Values estimated by a neural network for known or invented materials

Compound & Symmetry & System & Functional & VBM depth below vacuum [eV] \\
\hline
Be2CON2 & P6_3/mmc & (10-12) facet & ML-r2SCAN meta-GGA & 5.84 \\